Estimated by a model fitted to DFT

Within ML-predicted HSE06, Ta at a Hf site next to Ti replacing a Hf atom in monoclinic HfO2 (space group P21/c) (remark: shallow levels aren't counted) is found to have a transition level above valence band (+1/0) of 3.48 eV.